Compound  Space group  Theory  ωp [eV]
La2Hf3  #63  ML-r2SCAN  2.84
Ru7Si8  #1  ML-r2SCAN  1.27
ZnC  #164  ML-r2SCAN+rVV10  5.87
Ti2Rh3Ir3  Pmmm  ML-r2SCAN  5.65
MgAuZn  #189  ML-r2SCAN  6.29
LaMnC2  #29  ML-r2SCAN  1.53
Ti4Al3CrCoC3  #156  ML-r2SCAN  2.30
YScSn4  #216  ML-r2SCAN  4.07
AuBi2Se  #166  ML-r2SCAN+rVV10  8.12
Y2MgPt4Ge3  #115  ML-r2SCAN  4.21
Ta12Cr  #166  ML-r2SCAN  2.23
Ca5Mg2Zn11  Fmmm  ML-r2SCAN  4.63
Ca2Zr2SnSb5As  #129  ML-r2SCAN+rVV10  4.30
LaFeCo4Ni4  P4/m  ML-r2SCAN  3.67
Ta2Sn3Zr6  C2/m  ML-r2SCAN  2.57
La2Co3P4  P-4m2  ML-r2SCAN  3.22